ML-HSE06 with spin–orbit coupling gives the Zn$_{0.25}$Mg$_{0.75}$S$_{0.4375}$Te$_{0.5625}$/AlAs$_{0.75}$Sb$_{0.25}$ heterojunction (substrate: ZnTe(110)) (remark: this method failed a lab check) a hole barrier from the first layer into the second of -0.97 eV.

ML-HSE06 with spin–orbit coupling predicts that the Al$_{0.1875}$Ga$_{0.8125}$Sb/InSb heterojunction (substrate: AlSb(001)) (remark: this method failed a lab check) has a hole barrier from the first layer into the second of -0.33 eV.